Crystal  Symmetry  Theory  Enthalpy of formation [eV/atom]
Au6IrPd5  Immm  ML-r²SCAN  0.03
Al7BN8  P3m1  ML-r²SCAN  -1.47
trigonal MgBeSiSn₂  P3m1  ML-r²SCAN  0.14
monoclinic CrAlLa₂O₆  C2/m  ML-r²SCAN+U  -3.46
rhombohedral Sr₂Y₂InSiPd₂  R3m  ML-r²SCAN+rVV10  -0.67
tetragonal Al₆AgMn  P4/mmm  ML-r²SCAN  -0.07
monoclinic Sr₂CdGe₃P₆O₂₄  Cm  ML-r²SCAN  -2.40
tetragonal CoNbTi₄  P4/mmm  ML-r²SCAN  -0.06
monoclinic Au₆Zn₅Sc₂Ac  P2/m  ML-r²SCAN  -0.58
orthorhombic Pd₅Sr₁₄Ba₁₇  Imm2  ML-GGA-PBEsol  -0.14
monoclinic CeNaO₂  P2₁/c  ML-r²SCAN+U  -2.98
orthorhombic TcBa₂NaN₄  Pmmn  ML-r²SCAN  -0.79
orthorhombic Bi₂Au₃Sb  Cmcm  ML-r²SCAN+rVV10  0.00
Tm9Ga5Sb2O26  Cmc21  ML-r²SCAN  -3.04
tetragonal Au₃₅Pt₅Pd₃₂Cu₈  I4/mcm  ML-r²SCAN  -0.09
tetragonal MgTl₂SiTe₄  I4̄2m  ML-r²SCAN+rVV10  -0.45
ThIr3Ga2  P6/mmm  ML-r²SCAN  -0.79
VWO4  P-1  ML-r²SCAN+U+rVV10  -2.28
trigonal InHgLaSe₄  P321  ML-r²SCAN+rVV10  -1.10
monoclinic Al₂Fe₆NbSc₃  Cm  ML-GGA-PBEsol  -0.29
trigonal V₃In₁₈Ga₅Sb₂Au₅  P321  ML-r²SCAN  -0.12
Sc3AlW12N20  P-3m1  ML-r²SCAN  -0.88
monoclinic Pd₃CaSi₂  C2/m  ML-r²SCAN  -0.80
monoclinic C₁₃H₁₈N₄O₃  C2/c  ML-r²SCAN+rVV10  -0.22